Approximate values from a learned model for real and hypothetical materials

With ML-DFT-r2SCAN, we obtain for GaRh$_{2}$CoHf$_{4}$ in R$\bar{3}$m, no. 166 a K/μ of 2.8.